Estimates for ideal, clean interfaces

- P63/mmc Ti2AlN(10-10) on P21/c Bi2O3(010): estimated r2SCAN+rVV10 (remark: this method failed a lab check: work of separation) work of separation 1.07 J/m2